orthorhombic AlSiCN (No. 66), carbon vacancy migration, ion charge: 3, path: the easiest | ML-r2SCAN on a learned potential's paths | diffusion energy barrier: 3.19 eV
Ag2MgGeS4 (P-42m) | ML-DD-r2SCANH with spin-orbit coupling | predicted band gap E_g: 2.28 eV